crystal  space group  functional  remark  result
LiRh3  Pm-3m  ML-r2SCAN  -  estimated energy band gap 0.00 eV
K2Na2TiCuF10  P-1  ML-r2SCAN  -  electron band mass 36 m0
BaTiO3/LaIn0.5Ga0.5O3 heterojunction (substrate: YSc0.25In0.75O3(001))  -  an ML model of a dielectric-dependent hybrid + spin-orbit coupling  this method failed a lab check  valence-band offset (first layer minus the second layer) 0.36 eV
Ti2AlC(0001) [P6_3/mmc]/Ba5Ta4O15(0001) [P-3m1] Schottky contact, fit 2  -  ML-r²SCAN+rVV10 with HSE06 band edges  this method failed a lab check  Ec − EF at the interface 0.43 eV
NbPd3 on top of Ga2AsSb(110)  -  ML-r2SCAN  -  interface energy E_int 0.23 J/m^2
Cs2NaScSb2  Ibam  ML-r²SCAN+rVV10  -  electron band mass 1.50 m0
NaMgCuH4  P21/m  ML-r2SCAN  -  static relative permittivity 10.6
Al4C3(0001) [R-3m] on SrF2(110) [Fm-3m]  -  ML-r²SCAN+rVV10  this method failed a lab check  work of separation (WoS) 0.64 J/m^2